Compound & Space group & Method & Plasma frequency along the direction where it is highest [eV] \\
\hline
Ca$_{3}$Be$_{2}$Si$_{3}$Ni$_{3}$As$_{3}$Ru$_{6}$ & #129 & ML-r²SCAN & 3.78 \\
yttrium disilicide & #70 & ML-r²SCAN & 5.43 \\
Al$_{5}$MgFe$_{10}$ & #97 & ML-r²SCAN & 3.44 \\
Ag$_{2}$CuSr$_{5}$ & #55 & ML-r²SCAN & 2.62 \\
CaNi$_{2}$N$_{3}$ & #194 & ML-r²SCAN & 3.23 \\
SnIn$_{4}$Mg$_{3}$Ba$_{2}$ & #115 & ML-r²SCAN & 4.22 \\
PtTaB4 & P6/mmm & ML-r²SCAN & 5.78 \\
In$_{4}$Ru$_{5}$Mn & #194 & ML-r²SCAN & 4.17 \\
SnCu3Al2 & P6/mmm & ML-r²SCAN & 7.30 \\
Sn$_{2}$V$_{5}$C$_{3}$ & #166 & ML-r²SCAN & 4.24 \\
Bi$_{3}$Hf$_{15}$Se$_{28}$ & #12 & ML-r2SCAN+rVV10 & 2.71 \\
Pd$_{3}$IrSn$_{8}$Sc$_{6}$ & #12 & ML-r²SCAN & 3.39 \\